# ML estimates for materials that may not exist

Formula, Symmetry, System, Functional, Remark, Result
tetragonal Ba2SrCaS4, P42/m, -, ML-r2SCAN+rVV10, -, electron effective mass 0.5 electron masses
monoclinic BeAs2, C2/c, "substitutional C on the As site (CAs), in the growth that favours it most", ML-r2SCAN with HSE06 band edges, further charges may be stable, formation energy with Fermi level in mid gap 2.1 eV
orthorhombic Sr2BiAlS5, Cmc21, -, ML-r2SCAN+rVV10, -, hole mass 1.0 m_e
trigonal Ga2SiO5, P321, vacant O site (VO), ML-HSE, further charges may be stable, transition level above valence band (+1/0) 3.1 eV
La15Mg7Ag3Bi35Sb2, Cmmm, -, ML-HSE, -, estimated band gap 0.0 eV
cubic Gd3NBr3, I4132, -, ML-r²SCAN, -, plasma frequency 1.3 eV
amorphous Al24.5Sc8.9Si7.6Ba3.6O28.8N26.6, -, -, ML-r2SCAN+rVV10, a learned potential made the glass, formation energy -2.3 eV/atom
TiSe2(0001) contact on BeAl2O4(100), -, -, ML-r2SCAN+rVV10 with HSE06 band edges, this method failed a lab check, electron barrier 5.6 eV
monoclinic C10H8CdCl2N2, C2/c, -, ML-HSE, -, estimated band gap 3.8 eV
monoclinic Ag2Ga2SeS3, C2, substitutional Si on the Ga site (SiGa), ML-HSE, further charges may be stable, transition level above valence band (+1/0) 2.0 eV
amorphous Hf-Si-Al-O (cation ratio Hf:Si:Al = 62:25:13), -, -, ML-r²SCAN, a learned potential made the glass, static dielectric constant 13
tetragonal LiCrO3Cl, I4/mmm, -, ML-r²SCAN, -, hole mass 5 m_e